# ML estimates for materials that may not exist (not simulated directly)

ML-r²SCAN+rVV10 run on K2Mn2SiSb4F30 (space group P1) finished: effective mass of electrons = 0.9 mₑ
ML-r²SCAN+U run on cubic Gd3Sb5O12 (space group I-43m, no. 217) finished: effective mass of electrons = 4 mₑ